At the ML-r²SCAN level, Ca2Cu2Ga (space group C2/c) shows a stiffness matrix element C33 of 83 GPa. At the ML-r²SCAN level, SrMgU2Sn4Pd8 (space group Cm) shows a stiffness matrix element C33 of 130 GPa. According to ML-r²SCAN, Sc3Ta3N2O4 (space group I4/mmm) has a stiffness matrix element C33 of 378 GPa. At the ML-r²SCAN level, Y3Mg2Ni2 (space group Cmmm) shows a stiffness matrix element C33 of 80 GPa. At the ML-r²SCAN level, HfSc2VMo5N8 (space group P2/m) shows a stiffness matrix element C33 of 516 GPa. According to ML-r²SCAN, Sr6Y3Al6Tl2Ru3O27 (space group P-3m1) has a stiffness matrix element C33 of 260 GPa. At the ML-r2SCAN+U level, Ba2MnO3(PO4) (space group Cm) shows a stiffness matrix element C33 of 97 GPa. At the ML-r2SCAN+rVV10 level, HgMo2O5(SeO3)2 (space group P-1) shows a stiffness matrix element C33 of 65 GPa. At the ML-r²SCAN level, MnGaMg3 (space group Imma) shows a stiffness matrix element C33 of 99 GPa. At the ML-r²SCAN level, Ca3Ni5AsC2 (space group I-4m2) shows a stiffness matrix element C33 of 174 GPa. At the ML-r²SCAN level, CaMgAl (space group Imm2) shows a stiffness matrix element C33 of 73 GPa. According to ML-r²SCAN, MnBeS2 (space group P3m1) has a stiffness matrix element C33 of 145 GPa. According to ML-r²SCAN, Pt2In2As (space group P3m1) has a stiffness matrix element C33 of 134 GPa. At the ML-r²SCAN level, Nb2Mo3 (space group I4/mmm) shows a stiffness matrix element C33 of 407 GPa. At the ML-r²SCAN level, AgSe6O4(AsO4)4 (space group P-1) shows a stiffness matrix element C33 of 54 GPa. At the ML-r²SCAN level, NiPdRh4Zn2 (space group P4/mmm) shows a stiffness matrix element C33 of 252 GPa. According to ML-r2SCAN+U and HSE06, CuTi11O24 (space group C222) has a stiffness matrix element C33 of 319 GPa. According to ML-r²SCAN, Mn4GaAl5 (space group C2/m) has a stiffness matrix element C33 of 193 GPa. At the ML-r²SCAN level, MgTi3Rh4 (space group R-3m) shows a stiffness matrix element C33 of 267 GPa. At the ML-r²SCAN level, HfNiZn2 (space group Cmcm) shows a stiffness matrix element C33 of 178 GPa. At the ML-r²SCAN level, CuNb4Mn5 (space group P4/mmm) shows a stiffness matrix element C33 of 219 GPa. At the ML-r²SCAN level, VPt2Al (space group P4/mmm) shows a stiffness matrix element C33 of 304 GPa. According to ML-r²SCAN, Nb3SiN (space group Cmcm) has a stiffness matrix element C33 of 451 GPa. According to ML-r2SCAN+U, Sr3Co9Cu8S5O15 (space group P2_1) has a stiffness matrix element C33 of 131 GPa.